# Output of a DFT surrogate for real and hypothetical materials

formula & symmetry & system & method & remark & result \\
\hline
NiPb/amorphous Al2O3 interface & - & - & ML-r²SCAN & a learned potential made the glass; this method failed a lab check & EWF 4.15 eV \\
amorphous Fe0.31Ga0.16As0.18Se0.35 & - & - & ML-r²SCAN with HSE06's shift & a learned potential made the glass; this method failed a lab check & predicted Tauc bandgap Eg 1.61 eV \\
barium scandium telluride BaSc3Te6 & C2/m, no. 12 & (10-1) slab & ML-r²SCAN & - & vacuum work function 5.41 eV \\
amorphous Si0.22Sb0.07Te0.71 & - & - & ML-r²SCAN+D3 & a learned potential made the glass & formation energy per atom 0.03 eV atom⁻¹ \\